LaLuO₃/Ba₀.₅Ca₀.₅Hf₀.₂₅Sn₀.₇₅O₃ heterojunction on LaScO₃(001) / an ML model of a dielectric-dependent hybrid + SOC (remark: this method failed a lab check) / hole barrier from the first layer into the second 1.15 eV
Sr₀.₅Pb₀.₅SnO₃/Ba₀.₅Sr₀.₅Zr₀.₂₅Ti₀.₇₅O₃ heterojunction on LSAT(001) / an ML model of a dielectric-dependent hybrid + SOC (remark: this method failed a lab check) / hole barrier from the first layer into the second 0.67 eV
β-Al0.75In0.5Ga0.75O3/β-Ga2O3 on β-Al0.25Ga1.75O3(−201) / an ML model of a dielectric-dependent hybrid + SOC (remark: this method failed a lab check) / hole barrier from the first layer into the second 0.32 eV
SrZrO₃/SrSnO₃ heterojunction on SrTi₀.₇₅Ge₀.₂₅O₃(001) / an ML model of a dielectric-dependent hybrid + SOC (remark: this method failed a lab check) / hole barrier from the first layer into the second 0.31 eV
β-Al0.75In0.5Ga0.75O3/β-Ga2O3 on β-AlIn0.25Ga0.75O3(001) / an ML model of a dielectric-dependent hybrid + SOC (remark: this method failed a lab check) / hole barrier from the first layer into the second 0.14 eV
β-In0.25Ga1.75O3/β-In0.5Ga1.5O3 on β-AlIn0.25Ga0.75O3(−201) / an ML model of a dielectric-dependent hybrid + SOC (remark: this method failed a lab check) / hole barrier from the first layer into the second -0.20 eV
SrSn₀.₅Ti₀.₅O₃/BaHf₀.₅Sn₀.₅O₃ heterojunction on GdScO₃(001) / an ML model of a dielectric-dependent hybrid + SOC (remark: this method failed a lab check) / hole barrier from the first layer into the second 0.25 eV
β-AlGaO₃/β-(Al₀.₇₅Ga₀.₂₅)₂O₃ heterojunction on β-Al₀.₇₅In₀.₂₅GaO₃(010) / an ML model of a dielectric-dependent hybrid + SOC (remark: this method failed a lab check) / hole barrier from the first layer into the second 0.14 eV
β-(Al₀.₃₇₅Ga₀.₆₂₅)₂O₃/β-(In₀.₁₂₅Ga₀.₈₇₅)₂O₃ heterojunction on β-Al₀.₂₅Ga₁.₇₅O₃(001) / an ML model of a dielectric-dependent hybrid + SOC (remark: this method failed a lab check) / hole barrier from the first layer into the second -0.07 eV
BaTiO₃/LaScO₃ heterojunction on PbHfO₃(001) / an ML model of a dielectric-dependent hybrid + SOC (remark: this method failed a lab check) / hole barrier from the first layer into the second 0.43 eV
NaTaO₃/PbSn₀.₅Ti₀.₅O₃ heterojunction on BiAl₀.₇₅Sc₀.₂₅O₃(001) / an ML model of a dielectric-dependent hybrid + SOC (remark: this method failed a lab check) / hole barrier from the first layer into the second -1.37 eV
β-Al₀.₇₅In₀.₂₅GaO₃/β-(Al₀.₇₅In₀.₂₅)₂O₃ heterojunction on β-AlIn₀.₂₅Ga₀.₇₅O₃(2̄01) / an ML model of a dielectric-dependent hybrid + SOC (remark: this method failed a lab check) / hole barrier from the first layer into the second 0.09 eV
β-(Al₀.₇₅Ga₀.₂₅)₂O₃/β-Al₀.₅In₀.₂₅Ga₁.₂₅O₃ heterojunction on β-AlGaO₃(001) / an ML model of a dielectric-dependent hybrid + SOC (remark: this method failed a lab check) / hole barrier from the first layer into the second -0.41 eV
β-Al₀.₂₅In₀.₅Ga₁.₂₅O₃/β-AlGaO₃ heterojunction on β-Al₀.₇₅In₀.₂₅GaO₃(001) / an ML model of a dielectric-dependent hybrid + SOC (remark: this method failed a lab check) / hole barrier from the first layer into the second 0.31 eV
β-(Al₀.₆₂₅Ga₀.₃₇₅)₂O₃/β-Ga₂O₃ heterojunction on β-Al₀.₂₅Ga₁.₇₅O₃(010) / an ML model of a dielectric-dependent hybrid + SOC (remark: this method failed a lab check) / hole barrier from the first layer into the second -0.06 eV
Y0.5Bi0.5ScO3/LaAl0.75In0.25O3 on SrTiO3(001) / an ML model of a dielectric-dependent hybrid + SOC (remark: this method failed a lab check) / hole barrier from the first layer into the second 1.12 eV
Sr₀.₅Pb₀.₅Hf₀.₂₅Ti₀.₇₅O₃/BiScO₃ heterojunction on AgNbO₃(001) / an ML model of a dielectric-dependent hybrid + SOC (remark: this method failed a lab check) / hole barrier from the first layer into the second 0.00 eV
Ba₀.₅Sr₀.₅Zr₀.₂₅Hf₀.₇₅O₃/SrZrO₃ heterojunction on La₀.₅Bi₀.₅Sc₀.₅Lu₀.₅O₃(001) / an ML model of a dielectric-dependent hybrid + SOC (remark: this method failed a lab check) / hole barrier from the first layer into the second 0.02 eV
β-(In₀.₁₂₅Ga₀.₈₇₅)₂O₃/β-(Al₀.₇₅Ga₀.₂₅)₂O₃ heterojunction on β-Ga₂O₃(010) / an ML model of a dielectric-dependent hybrid + SOC (remark: this method failed a lab check) / hole barrier from the first layer into the second 0.09 eV
PbSn₀.₇₅Ti₀.₂₅O₃/Sr₀.₅Pb₀.₅HfO₃ heterojunction on KNb₀.₇₅Sb₀.₂₅O₃(001) / an ML model of a dielectric-dependent hybrid + SOC (remark: this method failed a lab check) / hole barrier from the first layer into the second -0.14 eV
PbZrO₃/BaHf₀.₅Sn₀.₅O₃ heterojunction on BiSc₀.₂₅In₀.₇₅O₃(001) / an ML model of a dielectric-dependent hybrid + SOC (remark: this method failed a lab check) / hole barrier from the first layer into the second 1.25 eV
Ba0.5Ca0.5TiO3/LaAl0.5Sc0.5O3 on Ba0.5Pb0.5SnO3(001) / an ML model of a dielectric-dependent hybrid + SOC (remark: this method failed a lab check) / hole barrier from the first layer into the second 0.33 eV
SrGeO₃/LaAl₀.₇₅Y₀.₂₅O₃ heterojunction on YScO₃(001) / an ML model of a dielectric-dependent hybrid + SOC (remark: this method failed a lab check) / hole barrier from the first layer into the second 0.04 eV
LaAl0.5Sc0.5O3/PbTiO3 on PbTiO3(001) / an ML model of a dielectric-dependent hybrid + SOC (remark: this method failed a lab check) / hole barrier from the first layer into the second -1.15 eV
K₀.₅Ag₀.₅TaO₃/NaTaO₃ heterojunction on Ca₀.₅Pb₀.₅HfO₃(001) / an ML model of a dielectric-dependent hybrid + SOC (remark: this method failed a lab check) / hole barrier from the first layer into the second 0.23 eV
SrZrO₃/KSbO₃ heterojunction on LaScO₃(001) / an ML model of a dielectric-dependent hybrid + SOC (remark: this method failed a lab check) / hole barrier from the first layer into the second -0.22 eV
Ba0.5Sr0.5Sn0.5Ti0.5O3/Y0.5Bi0.5Sc0.25In0.75O3 on BaSnO3(001) / an ML model of a dielectric-dependent hybrid + SOC (remark: this method failed a lab check) / hole barrier from the first layer into the second -0.91 eV
NaTaO₃/CaSnO₃ heterojunction on SrTiO₃(001) / an ML model of a dielectric-dependent hybrid + SOC (remark: this method failed a lab check) / hole barrier from the first layer into the second 0.42 eV
β-(In₀.₁₂₅Ga₀.₈₇₅)₂O₃/β-AlIn₀.₂₅Ga₀.₇₅O₃ heterojunction on β-Al₀.₅Ga₁.₅O₃(010) / an ML model of a dielectric-dependent hybrid + SOC (remark: this method failed a lab check) / hole barrier from the first layer into the second 0.06 eV
Ba₀.₅Pb₀.₅SnO₃/LaAlO₃ heterojunction on Sr₀.₅Pb₀.₅TiO₃(001) / an ML model of a dielectric-dependent hybrid + SOC (remark: this method failed a lab check) / hole barrier from the first layer into the second 0.07 eV
NaTaO₃/LaAlO₃ heterojunction on Sr₀.₅Pb₀.₅Ti₀.₇₅Ge₀.₂₅O₃(001) / an ML model of a dielectric-dependent hybrid + SOC (remark: this method failed a lab check) / hole barrier from the first layer into the second -0.31 eV
K₀.₅Na₀.₅SbO₃/SrHfO₃ heterojunction on SrZr₀.₅Ti₀.₅O₃(001) / an ML model of a dielectric-dependent hybrid + SOC (remark: this method failed a lab check) / hole barrier from the first layer into the second -0.11 eV